Machine-learning estimates, not calculations

Within estimated r2SCAN+rVV10, Si3N4 (10-10) (P6_3/m) with a PtGe (101) (Pnma) overlayer (remark: this method failed a lab check: work of separation) is found to have a work of separation of 2.36 J/m².
Within estimated r2SCAN+rVV10, TlI (001) (Cmcm) with a V3Si (111) (Pm-3n) overlayer (remark: this method failed a lab check: work of separation) is found to have a work of separation of 1.24 J/m².
Within estimated r2SCAN+rVV10, Fm-3m Ag(100) on P-3m1 AgScSe2(10-10) (remark: this method failed a lab check: work of separation) is found to have a work of separation of 1.13 J/m².
Within estimated r2SCAN+rVV10, Pt(001) on IrSi(011) (MnP structure) (remark: this method has passed no lab check, and failed one on pairs that react) is found to have a work of separation of 3.98 J/m².